Learned estimates of DFT results for known or invented materials (not first-principles results).

We ran ML-HSE06+SOC on the CdSe₀.₈₁₂₅S₀.₁₈₇₅/In₀.₃₁₂₅Ga₀.₆₈₇₅As₀.₂₅Sb₀.₇₅ heterojunction grown on InAs₀.₅P₀.₅(001) (remark: this method failed a lab check) and found that its VBO (CdS₀.₁₈₇₅Se₀.₈₁₂₅ − In₀.₃₁₂₅Ga₀.₆₈₇₅As₀.₂₅Sb₀.₇₅) is -1.51 eV.
When the Ga₀.₈₇₅In₀.₁₂₅Sb/Ga₀.₉₃₇₅In₀.₀₆₂₅Sb heterojunction grown on AlSb(110) is calculated with ML-HSE06+SOC (remark: this method failed a lab check), the VBO (In₀.₁₂₅Ga₀.₈₇₅Sb − In₀.₀₆₂₅Ga₀.₉₃₇₅Sb) is 0.00 eV.